Estimates for ideal, clean interfaces

surrogate r2SCAN+rVV10 predicts that I41md TaAs(001) on P-3m1 MgBe2N2(0001) (remark: this method failed a lab check: work of separation) has a work of separation of 0.43 J/m².
surrogate r2SCAN+rVV10 predicts that Mg(10-10) [P6_3/mmc]/Ag2ZnSiS4(010) [Pc] (remark: this method failed a lab check: work of separation) has a work of separation of 0.85 J/m².
surrogate r2SCAN+rVV10 gives IrO2(100) [P4_2/mnm]/AlN(11-20) [P6_3mc] (remark: this method failed a lab check: work of separation) a work of separation of 2.55 J/m².
surrogate r2SCAN+rVV10 gives Cr2AlC(0001) [P6_3/mmc]/Se(10-10) [P3_121] (remark: this method failed a lab check: work of separation) a work of separation of 4.16 J/m².
surrogate r2SCAN+rVV10 predicts that Pm-3m NdHg(111) on R-3m CaCN2(01-12) (remark: this method failed a lab check: work of separation) has a work of separation of 0.72 J/m².
surrogate r2SCAN+rVV10 gives Pt2Ge(11-21) [P-62m]/NiSi(111) [Pnma] a work of separation of 3.16 J/m².
surrogate r2SCAN+rVV10 gives Ru5Si3(110) [Pbam]/TmAu(110) [Pm-3m] a work of separation of 3.47 J/m².
surrogate r2SCAN+rVV10 gives Fm-3m Cu(100) on P42/mnm GeO2(100) (remark: this method failed a lab check: work of separation) a work of separation of 0.85 J/m².
surrogate r2SCAN+rVV10 gives Im-3m Fe(100) on P63/mmc Nb2AlC(10-10) a work of separation of 2.83 J/m².
surrogate r2SCAN+rVV10 predicts that Ta3S2(010) [Aem2]/Ni2Si(001) [Pnma] has a work of separation of 1.12 J/m².
surrogate r2SCAN+rVV10 predicts that CaWO4(001) [I4_1/a]/B6O(01-12) [R-3m] has a work of separation of 2.33 J/m².
surrogate r2SCAN+rVV10 gives Mo(110) deposited on C-terminated antiperovskite-structured Ti3AlC(001) (remark: this method has passed no lab check, and failed one on pairs that react) a work of separation of 4.38 J/m².
surrogate r2SCAN+rVV10 predicts that AuI(001) [P4_2/ncm]/HfS2(0001) [P-3m1] has a work of separation of 0.22 J/m².
surrogate r2SCAN+rVV10 gives CoSn2(110) [I4/mcm]/NbC(100) [Fm-3m] a work of separation of 1.14 J/m².
surrogate r2SCAN+rVV10 gives In(101) [I4/mmm]/VNi3(101) [I4/mmm] a work of separation of 3.28 J/m².
surrogate r2SCAN+rVV10 predicts that TlCl(110) [Pm-3m]/LaYO3(110) [Pnma] has a work of separation of 0.88 J/m².
surrogate r2SCAN+rVV10 gives Ta2C(0001) [P-3m1]/PdSb2(111) [Pa-3] a work of separation of 3.32 J/m².
surrogate r2SCAN+rVV10 predicts that TaN(10-11) [P-62m]/Hf3Ge2(110) [P4/mbm] has a work of separation of 3.49 J/m².
surrogate r2SCAN+rVV10 predicts that TbTe(100) [Fm-3m]/Nb2C(201) [Pnma] has a work of separation of 1.88 J/m².
surrogate r2SCAN+rVV10 predicts that Fd-3m LaRu2(100) on I-4 Zr3Te(110) has a work of separation of 4.11 J/m².
surrogate r2SCAN+rVV10 predicts that P4/mmm PdHg(101) on P4/mbm RbAlF4(100) (remark: this method failed a lab check: work of separation) has a work of separation of 0.39 J/m².
surrogate r2SCAN+rVV10 predicts that Ta2C(0001) [P-3m1]/ErMg(100) [Pm-3m] has a work of separation of 3.14 J/m².
surrogate r2SCAN+rVV10 predicts that NbRuSb(100) [F-43m]/Ba2PdF6(100) [Cmce] has a work of separation of 1.39 J/m².
surrogate r2SCAN+rVV10 predicts that Tl(10-10) [P6_3/mmc]/Ta(110) [Im-3m] has a work of separation of 2.23 J/m².
surrogate r2SCAN+rVV10 gives Pm-3m TiIr3(100) on F-43m GaAs(110) (remark: this method failed a lab check: work of separation) a work of separation of 3.22 J/m².
surrogate r2SCAN+rVV10 gives LaZn5(0001) [P6/mmm]/BeO2H2(101) [P2_12_12_1] (remark: this method failed a lab check: work of separation) a work of separation of 0.65 J/m².
surrogate r2SCAN+rVV10 predicts that Pnnm Pd2B(101) on Pmmn Cu3Ge(100) has a work of separation of 2.5 J/m².
surrogate r2SCAN+rVV10 gives YB4(100) [P4/mbm]/YSF(0001) [P6_3/mmc] (remark: this method failed a lab check: work of separation) a work of separation of 1.47 J/m².
surrogate r2SCAN+rVV10 predicts that TiN(001) on HfGeO4(001) (scheelite structure) (remark: this method failed a lab check: a work of adhesion's change between two substrates) has a work of separation of 1.31 J/m².
surrogate r2SCAN+rVV10 gives SrNbO3(100) [Pnma]/GaAs(110) [F-43m] (remark: this method failed a lab check: work of separation) a work of separation of 1.35 J/m².
surrogate r2SCAN+rVV10 predicts that Ti2GaN(0001) [P6_3/mmc]/PtTe2(0001) [P-3m1] has a work of separation of 2.44 J/m².
surrogate r2SCAN+rVV10 gives ZnTe(111)B [F-43m]/CdS(111)A [F-43m] a work of separation of 1.26 J/m².